Machine-learning estimates for known or invented materials (not calculations)

compound & symmetry & case & functional & remark & result \\
\hline
monoclinic Ag$_{3}$AuNP$_{3}$ (100) & P2$_{1}$/c & - & ML-r2SCAN & - & ionization energy 4.9 eV \\
BaPd$_4$In$_2$(112) surface & I4/mcm, tetragonal & - & ML-r2SCAN & - & work function 3.5 eV \\
interface of β-Ga$_2$O$_3$ with β-(Al$_{0.75}$Ga$_{0.25}$)$_2$O$_3$ on a (−201) β-Ga$_2$O$_3$ substrate & - & - & an ML model of a dielectric-dependent hybrid with spin–orbit coupling & this method failed a lab check & hole barrier from the first layer into the second 0.4 eV \\
HoIn$_2$(10-11) surface & P6/mmm, hexagonal & - & ML-r2SCAN & - & work function 4.0 eV \\
NiPdSeS$_3$ & P2$_1$, monoclinic & - & ML-r2SCAN+rVV10 & - & mean lattice thermal conductivity with one isotope of each element at 300 K by the Boltzmann equation in r2SCAN 11 W/(m K) \\
amorphous Si–Te–Se (50 at.% Si, 21 at.% Te and 29 at.% Se) & - & - & ML-r2SCAN+rVV10 & a learned potential made the glass & formation energy -0.1 eV/atom \\
Ba$_2$InSbTe$_5$ & Pnma, orthorhombic & - & ML-r2SCAN & - & shear modulus 14 GPa \\
CaScNb$_3$TeO$_{12}$ & P312, trigonal & antisite niobium on the tellurium sublattice (Nb$_{Te}$), defect formation energy minimized over growth conditions & ML-r2SCAN+rVV10 with HSE06 band edges & further charges may be stable & formation energy with Fermi level in mid gap 1.0 eV \\
GaAs covered by a-GaO$_{1.09}$N$_{0.27}$ & - & - & ML-r2SCAN with hybrid band edges & a learned potential made the glass; this method failed a lab check & electron barrier -0.2 eV \\
P-4m2 Si3Ge(112) [diamond structure (110)] on F-43m TaRuSb(110) & - & - & ML-r2SCAN+rVV10 with HSE06 band edges & - & valence offset (film less substrate) 0.4 eV \\
CoReN$_2$ & P-6m2, hexagonal & - & ML-r2SCAN+rVV10 & - & bulk modulus 303 GPa \\
Ca$_2$Mg$_4$Ge$_3$Sb & P2/m, monoclinic & - & ML-r2SCAN & - & plasma frequency 3.5 eV \\
Mg$_{15}$Ti$_{16}$OsO$_{48}$ & R3, rhombohedral & - & ML-r2SCAN & without LO-TO splitting & highest zone-center phonon 761 cm⁻¹ \\
Rh2Ge on AlN(000-1) & - & - & ML-r2SCAN with HSE06 band edges & this method failed a lab check & electron barrier 3.3 eV \\
Cs3TiO3(NH2) & Cmc21 & - & ML-r2SCAN & - & hole mass 11 m_e \\
BaGa4O7 & Pmn21 & Si on Ga's site & ML-HSE06 & further charges may be stable & transition level above valence band (+1/0) 4.6 eV \\
Y$_5$Al$_3$ & P6$_3$/mcm, hexagonal & - & ML-r2SCAN & - & estimated band gap 0.0 eV \\
interface of β-Al$_{0.25}$In$_{0.25}$Ga$_{1.5}$O$_3$ with β-AlGaO$_3$ on a (010) β-Al$_{0.75}$In$_{0.25}$GaO$_3$ substrate & - & - & an ML model of a dielectric-dependent hybrid with spin–orbit coupling & this method failed a lab check & hole barrier from the first layer into the second 0.0 eV \\
RbMg(CO$_3$)F & P-62m, hexagonal & - & ML-HSE06 & - & electronic permittivity 2.3 \\
BaCa(CN2)Cl2 & Cm & - & ML-r2SCAN & - & formation energy -1.8 eV per atom \\
amorphous SiLaON (28.8 at.% Si, 9.1 at.% La, 43.4 at.% O and 18.6 at.% N) & - & - & ML-r2SCAN+rVV10 & a learned potential made the glass & Young's modulus 101 GPa \\
Li2CaSnS4 & I-42m & (110) surface, from the bulk band edges & ML-HSE06 & - & ionization energy 6.3 eV \\
GaNi$_5$P$_4$Ir$_6$W$_5$ & P4/mmm, tetragonal & - & ML-r2SCAN & - & estimated band gap 0.0 eV \\
Ba$_3$GaFe$_6$S$_{13}$ & Pm, monoclinic & - & ML-HSE06 & - & estimated band gap 1.8 eV \\